Source of all values: a machine-learned model estimating the named method's output, not calculations or measurements. Some random noise has been added.

Here the Eb for neutral defects (energy released on pairing) for Y on Sr's site next to interstitial Li in tetragonal SrTiO3 (I4/mcm) is given by surrogate HSE06 hybrid DFT as 0.8 eV.
The surrogate r2SCAN meta-GGA data give the relaxed separation energy per unit area for Ag(111) deposited over an amount of fluorine equivalent to 0.40 ML on HfO2(001) (baddeleyite structure) (remark: not checked against measurements) as 1.4 J/m2.
This section concerns the Sn(100)/Al-ended V2AlC(0001) (211 MAX type) stack with 1.2e15 chlorine atoms per square centimetre between the layers (remark: this method has passed no lab check, and failed one on pairs that react), whose interfacial work of separation (both surfaces relaxed, impurity retained by the one that binds it more strongly) in surrogate r²SCAN+rVV10 is 1.1 J/m2.
Surrogate HSE06 hybrid DFT binding energy (positive if they attract) (between neutral defects) for the (Na_Si–Ru_Si) defect complex in Si: 1.9 eV.
According to surrogate HSE06 hybrid DFT, the binding energy (positive if they attract) (between neutral defects) for the V_Si–Ta_i pair in Si equals 2.99 eV.
In the surrogate HSE06 hybrid DFT description of In(Si)–Ag(Si) in Si-I, the binding energy of the complex (neutral defects, positive = bound) is 0.5 eV.
Based on surrogate r2SCAN meta-GGA, the dopant segregation energy (best interface site relative to the semiconductor interior, negative if the interface is preferred) for the sodium interstitial at the plane of contact between NiSi and Ge(111) (remark: an idealized interface) is estimated at -1.5 eV.
For the binding energy (positive if they attract) (between neutral defects) for a complex of copper at an interstitial site and a substitutional antimony impurity at the germanium site in zinc blende SiGe (an ordered alloy), the surrogate HSE06 hybrid DFT value is 0.0 eV.
With exchange and correlation described by surrogate HSE06 hybrid DFT, the interstitial binding energy (relative to the existing neutral cluster and a distant neutral interstitial, positive if bound) for the complex formed when the cobalt interstitial joins a cluster of two Sn substituted next to a vacancy in diamond cubic Si (Fd3̄m) is 2.7 eV.
If surrogate HSE06 hybrid DFT is used for substitutional chlorine on the oxygen site next to substitutional antimony on the oxygen site in anatase titania, the resulting binding energy (positive if they attract) (between neutral defects) is 2.5 eV.
Using surrogate HSE06 hybrid DFT, we find that the complex binding energy (energy cost of separating the pair) for neutral pair from neutral constituents for a complex of Li at an interstitial site and vanadium replacing Zr in baddeleyite (zirconium(IV) oxide) is about 1.44 eV.
